# Predictions of a model fitted to DFT for known or invented materials (not calculations)

Calculations on orthorhombic Al4CoCu5Pt18 (Fdd2, #43) with ML-r2SCAN yield a bulk modulus of 226 GPa.

With ML-PBEsol, we obtain for ZrNbMo (R3m) a bulk modulus of 167 GPa.